compound	symmetry	case	theory	remark	ionisation energy [eV]
TiP2S6	Fdd2	(100) surface	ML-r2SCAN+rVV10	-	6.40
CdAl<sub>2</sub>S<sub>4</sub> (cadmium thioaluminate)	P-3m1	(0001) slab	ML-r2SCAN+rVV10	-	5.29
Sc<sub>2</sub>(SiN<sub>2</sub>)<sub>3</sub> (01-12)	R-3c	-	ML-r2SCAN+rVV10	-	5.18
TmNb<sub>3</sub>O<sub>6</sub> (11-22)	P6<sub>3</sub>22	-	ML-r²SCAN	4f levels left out	3.64
SrB<sub>4</sub>O<sub>7</sub> (strontium tetraborate)	Pnma	(101) slab	ML-r²SCAN	-	6.30
Rb<sub>2</sub>Al<sub>2</sub>Bi<sub>3</sub>Se<sub>3</sub>I<sub>9</sub> (010)	Cmcm	-	ML-r2SCAN+rVV10	-	5.39
Rb<sub>3</sub>YMgZrSe<sub>6</sub> (001)	C2	-	ML-r²SCAN	-	1.89
Sr<sub>2</sub>CuO<sub>3</sub> (distrontium cuprate)	Immm	(001) slab	ML-r2SCAN+U+rVV10	-	3.00
KGeTaO<sub>5</sub> (110)	C2/c	-	ML-r²SCAN	-	6.25
MgGa<sub>2</sub>SiP<sub>4</sub> (010)	Pmn2<sub>1</sub>	-	ML-r2SCAN+rVV10	-	5.60
Rb<sub>2</sub>SrCdI<sub>6</sub> (11-1)	P2<sub>1</sub>/c	-	ML-r2SCAN+rVV10	-	6.14
BPH<sub>4</sub> (010)	Pmn2<sub>1</sub>	-	ML-r2SCAN+rVV10	-	7.03
B2GeOsO6	Fm-3m	(211) surface	ML-r²SCAN	-	5.23
Ga<sub>9</sub>Al<sub>7</sub>O<sub>24</sub> (010)	P1	-	ML-r²SCAN	-	7.07
LaPO4	P213	(201) surface	ML-r²SCAN	-	6.91
PbGeS<sub>2</sub> (110)	Pmc2<sub>1</sub>	-	ML-r²SCAN	-	4.94
K<sub>4</sub>MgBi<sub>2</sub> (0001)	R-3m	-	ML-r2SCAN+rVV10	-	2.80
Pb<sub>5</sub>SeS<sub>4</sub> (20-1)	C2/m	-	ML-r2SCAN+rVV10	-	4.52
LiVRuGe (100)	F-43m	-	ML-r²SCAN	-	3.28
CsK3Rb2In2P4	Pc	(001) surface	ML-r²SCAN	-	1.94
(SF<sub>3</sub>)(AlF<sub>4</sub>)	I23	(110) slab	ML-r2SCAN+rVV10	-	9.18
Ba<sub>2</sub>SnO<sub>4</sub> (barium orthostannate)	I4<sub>1</sub>/acd	(001) slab	ML-r²SCAN	-	3.87
InS (indium monosulfide)	R3m	(11-20) slab	ML-r2SCAN+rVV10	-	5.76
CdCO<sub>3</sub> (cadmium carbonate)	R-3c	(10-14) slab	ML-r²SCAN	-	6.61